ML-DFT-HSE06 gives the (110) surface of LiMg2InTe4 (I-42m) (from the bulk band edges) an E_vac − E_VBM of 6.27 eV. ML-r2SCAN+rVV10 predicts that Al4PAs3(2 1 0) (P-43m, no. 215) (from the bulk band edges) has an E_vac − E_VBM of 5.58 eV. ML-DFT-HSE06 gives strontium nitride(0001) (R-3c, no. 167) (from the bulk band edges) an E_vac − E_VBM of 2.54 eV. ML-DFT-HSE06 predicts that cobalt(II) chloride(1 1 0) (Fm-3m, no. 225) (from the bulk band edges) has an E_vac − E_VBM of 8.05 eV. ML-DFT-r2SCAN gives the (10-10) surface of SrZnOTe (P63mc) (from the bulk band edges) an E_vac − E_VBM of 4.87 eV. ML-DFT-r2SCAN predicts that the (011) surface of YSc10Ga3S25 (C222) (from the bulk band edges) has an E_vac − E_VBM of 6.00 eV. ML-DFT-HSE06 predicts that CuEuSmS3(2 1 0) (Pnma, no. 62) (from the bulk band edges) (remark: 4f levels left out) has an E_vac − E_VBM of 4.46 eV. ML-DFT-HSE06 gives MnMgF6(01-12) (R-3, no. 148) (from the bulk band edges) an E_vac − E_VBM of 11.72 eV. ML-DFT-r2SCAN predicts that TaLiTeO6(10-10) (P-31c, no. 163) (from the bulk band edges) has an E_vac − E_VBM of 7.72 eV. ML-DFT-HSE06 predicts that CuFeLi2Se2S(0 0 1) (C2/c, no. 15) (from the bulk band edges) has an E_vac − E_VBM of 5.59 eV. ML-r2SCAN+rVV10 gives NpY4Sr10Cs3Br4O18(1 0 0) (C2/c, no. 15) (from the bulk band edges) an E_vac − E_VBM of 2.47 eV. ML-r2SCAN+rVV10 gives C12H16Cl2N4O5(1 0 2) (P-1, no. 2) (from the bulk band edges) an E_vac − E_VBM of 5.76 eV. ML-r2SCAN+rVV10 predicts that the (21-34) surface of LaMoS3 (R-3) (from the bulk band edges) has an E_vac − E_VBM of 4.64 eV. ML-DFT-r2SCAN gives YGdO3(0 1 0) (Pnma, no. 62) (from the bulk band edges) an E_vac − E_VBM of 4.19 eV. ML-DFT-r2SCAN predicts that Na2CuPS2(1 0 0) (I-4m2, no. 119) (from the bulk band edges) has an E_vac − E_VBM of 4.18 eV. ML-DFT-r2SCAN gives SrAlBO3F2(11-20) (P-62c, no. 190) (from the bulk band edges) an E_vac − E_VBM of 8.12 eV.